Estimated by a model fitted to DFT

Crystal  Symmetry  System  Functional  Remark  Result
rutile (titanium(IV) oxide)  -  S-F pair (S<sub>O</sub>–F<sub>i</sub>)  estimated HSE06  shallow levels aren't counted  charge-state transition level (+1/+3) referenced to the VBM 1.38 eV
alpha-quartz SiO2  P3221  C on Si's site next to Ca on Si's site  ML-HSE06  shallow levels aren't counted  charge-state transition level (0/+1) referenced to the VBM 1.32 eV
4H-carborundum  -  Si-Sn pair (Si<sub>C</sub>–Sn<sub>Si</sub>)  ML-estimated HSE06  shallow levels aren't counted  charge-state transition level (0/+1) referenced to the VBM 0.58 eV
baddeleyite-type hafnium(IV) oxide  -  Sn-N pair (Sn<sub>Hf</sub>–N<sub>i</sub>)  surrogate HSE06  shallow levels aren't counted  charge-state transition level (+2/+3) referenced to the VBM 1.19 eV
2H-moly disulfide  No. 194  Mg-Y pair (Mg<sub>Mo</sub>–Y<sub>Mo</sub>)  ML-estimated HSE06  shallow levels aren't counted  charge-state transition level (-1/0) referenced to the VBM 0.08 eV